Values estimated by a neural network for real and hypothetical materials (not first-principles results):

formula, functional, remark, hole barrier from the first layer into the second [eV]
"ZnSe/Al0.625Ga0.375P0.75Sb0.25, pseudomorphic on Ge(001)", ML-HSE06 with spin–orbit coupling, this method failed a lab check, -0.80
"In0.8125Al0.1875As0.5Sb0.5/InxAl1−xSb (x = 0.4375), pseudomorphic on In0.75Ga0.25Sb(001)", ML-HSE06 with spin–orbit coupling, this method failed a lab check, 0.01
"Si1−xGex (x = 0.25)/In0.5625Al0.4375As0.5P0.5, pseudomorphic on InP(001)", ML-HSE06 with spin–orbit coupling, this method failed a lab check, 0.56
"InxGa1−xAs (x = 0.375)/AlP1−xSbx (x = 0.6875), pseudomorphic on InP(001)", ML-HSE06 with spin–orbit coupling, this method failed a lab check, -0.05